Machine-learning estimates, not calculations

| compound | theory | remark | work of separation [J m⁻²] |
|---|---|---|---|
| P-3m1 Ag2F(10-10)/Fm-3m ScS(100) | ML-estimated r2SCAN+rVV10 | - | 1.98 |
| I4_1/amd Zr9S2(101)/Cmc2_1 Si2N2O(100) | ML-estimated r2SCAN+rVV10 | this method failed a lab check: work of separation | 3.59 |
| P2_1/c MoO2(100)/P-6m2 MoC(11-20) | ML-estimated r2SCAN+rVV10 | - | 2.98 |
| Fm-3m HfN(100)/P2_13 PdGa(100) | ML-estimated r2SCAN+rVV10 | - | 2.44 |